These calculated values have been blurred a little, so none is exact

Task: estimate the approximate r2SCAN result for migration of interstitial As in Al2O3 (C2/m) (θ-phase, charge -1).
Answer: diffusion barrier (along [0 1 0]) 0.4 eV

Q: What does approximate HSE06 give for N_O with a neighbouring V_O in the +1 charge state in TiO2 (P42/mnm) (rutile) (remark: The test that the top is a first-order saddle didn't settle)?
A: The energy barrier for diffusion (excluding formation) (in all three dimensions) is 1.8 eV.

Task: estimate the approximate r2SCAN result for the +4 state of the interstitial Zr atom in rhombohedral LaAlO3 (remark: In r2SCAN a form with the displaced host atom further from the guest, or the host further rearranged, lies up to 0.5 eV below the lowest compact form).
Answer: migration barrier (in all three dimensions) 3.22 eV

Task: estimate the approximate HSE06 result for Cl migration by the interstitial mechanism in CaF2 (Fm-3m) (fluorite-type, charge -1) (remark: In r2SCAN a form with the displaced host atom further from the guest, or the host further rearranged, lies up to 0.5 eV below the lowest compact form; The lowest form's or the saddle's largest moves, in the smaller cell and then in HSE06, add up to over 0.8 Å, so HSE06's value is less sure).
Answer: migration enthalpy (in all three dimensions) 0.32 eV